# Predictions of a model fitted to DFT for known or invented materials

When La2O12Te3 (space group C2/c) is calculated with ML-r2SCAN, quasi-harmonic to first order, the mean linear thermal expansion at 300 K by r2SCAN is 4.7 10⁻⁶/K. When the CeO6Sn2(001) surface (space group C2/m) is calculated with an ML model of the study of adsorption in HSE06+D4 (starting from r2SCAN's structures), the adsorption energy of H by HSE06+D4 is -1.30 eV. We ran an ML model of the study of adsorption in HSE06 (starting from r2SCAN's structures) on the NTi2Zr(010) surface (space group Cmmm) and found that its adsorption energy of O by HSE06 is -3.01 eV. When AgTa3O8 (space group P-3m1) is calculated with ML-r2SCAN+rVV10, the formation energy is -2.73 eV/atom. We ran ML-HSE06 on an Ir vacancy in Ir4Na10O13 (space group Fdd2) (remark: further charges may be stable) and found that its transition level above valence band (0/-1) is 0.84 eV. When a S vacancy in Lu6S12Te (space group R-3) (in the growth that favours it most) is calculated with ML-r2SCAN with HSE06 band edges (remark: further charges may be stable), the formation energy with Fermi level in mid gap is 0.96 eV. We ran ML-r2SCAN+rVV10 on CF2N2Sr2 (space group P3121) and found that its formation energy is -2.38 eV/atom. When the HfSiS–single-layer GaSe interface is calculated with ML-r2SCAN+rVV10, the unrelaxed work of separation is 0.27 J/m². When O32Sn2Ta15 (space group R-3) is calculated with ML-r2SCAN, from the Fermi surface, the mean plasma frequency is 0.62 eV. When a neutral Al vacancy in AlO6ScTe (space group P312) (Al-rich) is calculated with ML-r²SCAN, the formation energy is 13.52 eV. When the Co–O-terminated diamond(111) interface is calculated with ML-r²SCAN, the interface energy is -1.46 J/m². We ran ML-r²SCAN on Nb6MnSn (space group Pm-3) and found that its formation energy is -0.10 eV/atom. When LaSn3 on Ge(001) is calculated with ML-r²SCAN, the interface energy is 0.28 J/m². We ran ML-r2SCAN with hybrid band edges on a-Ti0.8Zr0.2O2 on a Si3Ge substrate (remark: a learned potential made the glass; this method failed a lab check) and found that its electron barrier is 0.40 eV. We ran ML-r²SCAN on RhRu2Sc2Zn3 (space group P-3m1) and found that its shear modulus is 48.7 GPa. We ran ML-r²SCAN on the (230) surface of PrZrN (space group Pmn21) and found that its surface energy is 1.33 J/m2.